Bi2Gd16O27 (space group C2/m), Gd vacancy hopping, ion charge: 3, path: the easiest / ML-HSE06 on a learned potential's paths / E_mig 2.5 eV